non-crystalline Zr0.56Hf0.44O1.286N0.476
functional: ML-r2SCAN+rVV10
remark: a learned potential made the glass
formation energy: -3.11 eV/atom

Mg3N2 (space group Ia-3), substitutional S impurity at the N site
functional: ML-r2SCAN with HSE06 band edges
remark: further charges may be stable
transition level above valence band (+1/0): 2.72 eV

Ra2VO2N2H (space group Pnma)
functional: ML-DFT (r2SCAN)
hole mass: 2.91 m_e

Sr3Ti2O6 (space group C2/m)
functional: ML-r2SCAN+U
shear modulus: 63 GPa